Surrogate-model predictions

crystal, space group, system, method, remark, result
3C-SiC, -, vanadium at the C position paired with Sn at the Si position, estimated HSE, shallow levels aren't counted, (+/0) thermodynamic transition level below the conduction band edge 0.4 eV
alpha-Al2O3, R-3c, Re_Al-Mg_Al complex, surrogate HSE, shallow levels aren't counted, (0/−) thermodynamic transition level below the conduction band edge 2.97 eV
Si2N2O, Cmc21, Cl on O's site next to interstitial K, ML-predicted HSE, shallow levels aren't counted, (2+/0) thermodynamic transition level below the conduction band edge 3.05 eV
InGaZnO4, P2/m, "O_In-Fe_Ga complex, atomically ordered alloy", ML-predicted HSE, shallow levels aren't counted, (0/−) thermodynamic transition level below the conduction band edge 0.68 eV
hexagonal La2O3, P-3m1, Zn_La-Mo_La complex, ML-estimated HSE, shallow levels aren't counted, (3−/4−) thermodynamic transition level below the conduction band edge 0.37 eV
HfSiO4, I41/amd, Zr_Si-Ti_Si complex, ML-predicted HSE, shallow levels aren't counted, (+/0) thermodynamic transition level below the conduction band edge 6.89 eV
cubic diamond (C), -, F_i-Ba_C complex, ML-HSE, shallow levels aren't counted, (0/−) thermodynamic transition level below the conduction band edge 3.2 eV
BN, F-43m, Sn on B's site next to interstitial Cu, surrogate HSE, shallow levels aren't counted, (3+/2+) thermodynamic transition level below the conduction band edge 5.45 eV
HfZrO4, Pc, "H_i-Li_Hf complex, atomically ordered alloy", surrogate HSE, shallow levels aren't counted, (+/0) thermodynamic transition level below the conduction band edge 4.65 eV
CaF2, Fm-3m, Br_F-As_Ca complex, ML-estimated HSE, shallow levels aren't counted, (5+/3+) thermodynamic transition level below the conduction band edge 8.88 eV